Assume the ML-estimated elastic constant C33 of I<sub>3</sub>NiRb is 42.4 GPa.